* amorphous Si–Sb–Se (7 at.% Si, 35 at.% Sb and 58 at.% Se): ML-HSE06 hybrid DFT (remark: a learned potential made the glass) estimated E_gap (excl. tail states) 2.0 eV
* amorphous Sb94La6 oxide: ML-r2SCAN meta-GGA (remark: a learned potential made the glass) estimated E_gap (incl. tail states) 2.4 eV